Estimated by a model fitted to DFT

With ML-predicted HSE06, we obtain for Mg on Hf's site next to interstitial Fe in monoclinic HfO2 (space group P21/c) a binding energy of the complex for neutral pair from neutral constituents (energy released on pairing) of 5.26 eV.

With estimated HSE06, we obtain for a B monovacancy next to substitutional Ti on the B site in cubic boron arsenide (space group F-43m) a binding energy of the complex for Fermi energy at the valence band edge (energy released on pairing) of 0.68 eV.

Calculations on B on Be's site next to Ti on Be's site in wurtzite BeO (space group P63mc) with ML-estimated HSE06 yield a binding energy of the complex for B_Be′′′′ + Ti_Be^{×} ⇌ (B_Be–Ti_Be)′′′′ (energy released on pairing) of 1.65 eV.

With ML-estimated HSE06, we obtain for K on Ga's site next to interstitial F in wurtzite GaN (space group P63mc) a binding energy of the complex for K_Ga^{×} + F_i^{•} ⇌ (K_Ga–F_i)^{•} (energy released on pairing) of 1.61 eV.

With ML-predicted HSE06, we obtain for an interstitial C atom next to substitutional C on the Sb site in zinc-blende gallium antimonide (space group F-43m) a binding energy of the complex for Fermi energy at the valence band edge (energy released on pairing) of 1.83 eV.

Calculations on substitutional Zn on the Mg site next to a Mg antisite on the O site in periclase (magnesium oxide) with ML-HSE06 yield a binding energy of the complex for Mg_O^{••} + Zn_Mg^{×} ⇌ (Mg_O–Zn_Mg)^{••} (energy released on pairing) of 1.47 eV.

With surrogate HSE06, we obtain for an interstitial Be atom next to substitutional N on the Si site in 4H-silicon carbide a binding energy of the complex for Fermi energy at the valence band edge (energy released on pairing) of -0.2 eV.

Calculations on substitutional C on the O site next to substitutional Be on the Zr site in m-zirconia with ML-estimated HSE06 yield a binding energy of the complex for neutral pair from neutral constituents (energy released on pairing) of 6.09 eV.

With estimated HSE06, we obtain for an interstitial vanadium atom next to substitutional Ga on the Si site in low quartz (silica) a binding energy of the complex for neutral pair from neutral constituents (energy released on pairing) of 5.7 eV.

Calculations on substitutional Ta on the Hf site next to substitutional Fe on the Hf site in ordered Hf0.5Zr0.5O2 (space group Pc) (compositionally ordered alloy) with estimated HSE06 yield a binding energy of the complex for neutral pair from neutral constituents (energy released on pairing) of 3.81 eV.

With ML-predicted HSE06, we obtain for Mn on Y's site next to interstitial Li in cubic Y2O3 (space group Ia-3) a binding energy of the complex for Mn_Y′′ + Li_i^{•} ⇌ (Mn_Y–Li_i)′ (energy released on pairing) of 1.31 eV.

With ML-HSE06, we obtain for an interstitial Ni atom next to substitutional Ti on the Zn site in sphalerite (zinc sulfide) a binding energy of the complex for Ti_Zn^{×} + Ni_i^{×} ⇌ (Ti_Zn–Ni_i)^{×} (energy released on pairing) of 0.37 eV.

With ML-estimated HSE06, we obtain for Sb on Ga's site next to interstitial Be in β-Ga2O3 (space group C2/m) a binding energy of the complex for Fermi energy at mid-gap (energy released on pairing) of -1.32 eV.

With estimated HSE06, we obtain for an interstitial Cu atom next to substitutional Ti on the Al site in θ-alumina a binding energy of the complex for neutral pair from neutral constituents (energy released on pairing) of 1.88 eV.

With ML-estimated HSE06, we obtain for La on Si's site next to P on Si's site in beta-Si3N4 (space group P63/m) a binding energy of the complex for La_Si^{×} + P_Si^{•} ⇌ (La_Si–P_Si)^{•} (energy released on pairing) of 0.67 eV.

Calculations on substitutional Zn on the Ga site next to substitutional Hf on the Ga site in zinc-blende gallium arsenide with ML-HSE06 yield a binding energy of the complex for neutral pair from neutral constituents (energy released on pairing) of 1.67 eV.

With ML-HSE06, we obtain for interstitial Cu next to interstitial F in diamond cubic Si (space group Fd-3m) a binding energy of the complex for Cu_i^{•} + F_i^{•} ⇌ (Cu_i–F_i)^{••} (energy released on pairing) of -0.2 eV.

Calculations on Sb on In's site next to interstitial Fe in zinc-blende InP (space group F-43m) with estimated HSE06 yield a binding energy of the complex for Fermi energy at the conduction band edge (energy released on pairing) of 0.24 eV.

With surrogate HSE06, we obtain for substitutional Mg on the Si site next to substitutional Ge on the Hf site in hafnon (hafnium silicate) a binding energy of the complex for Fermi energy at the conduction band edge (energy released on pairing) of -1.06 eV.

Calculations on an interstitial Fe atom next to substitutional Mn on the Ga site in IGZO (space group P2/m) (compositionally ordered alloy) with ML-estimated HSE06 yield a binding energy of the complex for Mn_Ga^{×} + Fe_i^{×} ⇌ (Mn_Ga–Fe_i)^{×} (energy released on pairing) of 0.26 eV.

With estimated HSE06, we obtain for an interstitial Li atom next to substitutional S on the O site in rutile tin dioxide a binding energy of the complex for neutral pair from neutral constituents (energy released on pairing) of 0.1 eV.

With ML-predicted HSE06, we obtain for an interstitial F atom next to substitutional Bi on the Si site in zinc-blende Si0.5Ge0.5 (compositionally ordered alloy) a binding energy of the complex for Bi_Si^{•} + F_i′ ⇌ (Bi_Si–F_i)^{×} (energy released on pairing) of 0.58 eV.

Calculations on substitutional Ti on the B site next to substitutional Ti on the B site in cubic boron nitride with surrogate HSE06 yield a binding energy of the complex for Ti_B^{×} + Ti_B^{×} ⇌ (Ti_B–Ti_B)^{×} (energy released on pairing) of 1.15 eV.

Calculations on Ta on Sr's site next to interstitial O in tetragonal SrTiO3 (space group I4/mcm) with surrogate HSE06 yield a binding energy of the complex for neutral pair from neutral constituents (energy released on pairing) of 2.59 eV.